These calculated values have been blurred a little, so none is exact

approximate HSE06 hybrid DFT predicts that diffusion of interstitial Ru in YOF [No. 166] (rhombohedral, +2 charge state) (remark: r2SCAN's barrier changed by +0.42 eV from the smaller supercell to the larger, so it may not be converged in the cell's size; In r2SCAN the search met a form with two or more host atoms on other elements' sites, 3.0 eV under the path's top; If the spin changes on the way, to 2 unpaired electrons, the barrier in r2SCAN could be as low as 4.18 eV; If the spin changes on the way, to 2 unpaired electrons, the barrier in HSE06 could be as low as 4.18 eV) has a (0 0 1) in-plane migration barrier of 5.07 eV.
approximate r2SCAN meta-GGA predicts that diffusion of interstitial Fe in BeO [No. 186] (wurtzite, neutral, unpaired electrons: 2) has a (0 0 1) in-plane migration barrier of 0.6 eV.
approximate r2SCAN meta-GGA predicts that diffusion of interstitial H in GaN [No. 186] (wurtzite, +1 charge state) has a (0 0 1) in-plane migration barrier of 0.71 eV.
approximate r2SCAN meta-GGA gives diffusion of interstitial Fe in ordered Hf$_{0.5}$Zr$_{0.5}$O$_{2}$ [No. 7] (ordered ferroelectric, neutral, unpaired electrons: 2) a migration energy barrier along the [1 0 0] direction of 1.87 eV.
approximate r2SCAN meta-GGA gives P migration by the vacancy mechanism in BAs [F-43m] (zinc-blende, on As's site, paired with a vacancy of As, charge +1) (remark: r2SCAN's barrier changed by +0.53 eV from the smaller supercell to the larger, so it may not be converged in the cell's size; The final single points moved r2SCAN's barrier by -0.16 eV, so it depends on the k-points, or on which electronic state a run finds; In r2SCAN the search met a form with two or more host atoms on other elements' sites, 4.3 eV under the path's top; In r2SCAN a state with 2 unpaired electrons is lower at the lowest form or the saddle, and no path was calculated in it) an E$_{mig}$ for 3D diffusion of 5.41 eV.
approximate r2SCAN meta-GGA gives Al migration by the vacancy mechanism in Rh [Fm-3m] (fcc, on Rh's site, paired with a vacancy of Rh) an E$_{mig}$ for 3D diffusion of 1.41 eV.
approximate r2SCAN meta-GGA gives Si-vacancy-assisted migration of Si-site P in SiC [No. 186] (4H, +1 charge state) (remark: The program warned of excitonic_instability at the lowest form or on the highest hop, so an electronic state may not be the lowest; At the highest saddle the closed shell isn't the lowest electronic state; If the spin changes on the way, to 2 unpaired electrons, the barrier in r2SCAN could be as low as 5.53 eV; If the spin changes on the way, to 2 unpaired electrons, the barrier in HSE06 could be as low as 6.24 eV) a (0 0 1) in-plane migration barrier of 6.17 eV.
approximate r2SCAN meta-GGA predicts that diffusion of interstitial vanadium in WSe$_{2}$ [No. 194] (bulk 2H, +2 charge state, unpaired electrons: 3) (remark: r2SCAN's barrier changed by -0.15 eV from the smaller supercell to the larger, so it may not be converged in the cell's size; In r2SCAN, at the lowest form or the saddle, the supercell's whole layers have slid past each other by 0.3 Å, which one atom in a real crystal can't cause, so the real barrier may differ) has a (0 0 1) in-plane migration barrier of 0.92 eV.
approximate HSE06 hybrid DFT predicts that diffusion of interstitial Be in ZnTe [No. 216] (zinc-blende, +2 charge state) has an E$_{mig}$ for 3D diffusion of 0.45 eV.
approximate r2SCAN meta-GGA gives diffusion of interstitial Pt in HfSiO$_{4}$ [No. 141] (zircon-type, neutral) a migration energy barrier along the [0 0 1] direction of 0.01 eV.
approximate HSE06 hybrid DFT predicts that diffusion of interstitial Fe in Y$_{3}$Al$_{5}$O$_{12}$ [No. 230] (garnet, +3 charge state, unpaired electrons: 5) has an E$_{mig}$ for 3D diffusion of 0.69 eV.
approximate HSE06 hybrid DFT gives Al-vacancy-assisted migration of Al-site Sn in AlAs [No. 216] (zinc-blende, -2 charge state) an E$_{mig}$ for 3D diffusion of 1.44 eV.
approximate r2SCAN meta-GGA gives diffusion of interstitial H in Si$_{3}$N$_{4}$ [No. 176] (β-phase, +1 charge state) a migration energy barrier along the [0 0 1] direction of 0.94 eV.
approximate HSE06 hybrid DFT gives diffusion of interstitial B in InP [No. 216] (zinc-blende, +1 charge state) an E$_{mig}$ for 3D diffusion of 0.48 eV.
approximate HSE06 hybrid DFT predicts that diffusion of interstitial Au in GeO$_{2}$ [No. 136] (rutile, +3 charge state) has a migration energy barrier along the [0 0 1] direction of 0.54 eV.
approximate HSE06 hybrid DFT gives Ga migration by the interstitial mechanism in MgO [Fm-3m] (rock-salt, charge +3) an E$_{mig}$ for 3D diffusion of 0.31 eV.
approximate r2SCAN meta-GGA gives Au-vacancy-assisted migration of Au-site Pd in Au [No. 225] (fcc) an E$_{mig}$ for 3D diffusion of 1.04 eV.
approximate HSE06 hybrid DFT gives diffusion of interstitial Be in TiO$_{2}$ [No. 141] (anatase, +2 charge state) an E$_{mig}$ for 3D diffusion of 0.43 eV.
approximate r2SCAN meta-GGA gives diffusion of interstitial Mg in Cu$_{2}$O [No. 224] (cuprite, +2 charge state) (remark: The lowest form's or the saddle's largest moves, in the smaller cell and then in HSE06, add up to over 0.8 Å, so HSE06's value is less sure) an E$_{mig}$ for 3D diffusion of 0.22 eV.